Values estimated by a neural network for possibly hypothetical materials

According to ML-r2SCAN, the magnesium nickel silicide MgNiSi (space group P6₃mc) has a bulk modulus B0 of 110 GPa.